Machine-learning estimates for possibly hypothetical materials (not calculations):

Crystal, Symmetry, Theory, Result
Sc₂VFeC₄, Immm, ML-r2SCAN meta-GGA, shear modulus 137 GPa
Cs₈KYZr₃As₈, C2, ML-r2SCAN meta-GGA, direction-averaged phonon thermal conductivity of the isotopically pure crystal at room temperature from the Boltzmann transport equation with r2SCAN 0.38 W m-1 K-1
Y₅TiP₆, C2/m, ML-r2SCAN meta-GGA, plasma energy 2.88 eV
Ca₂Pd(SO₄)₂, C2/m, ML-r2SCAN meta-GGA, static relative permittivity 7.0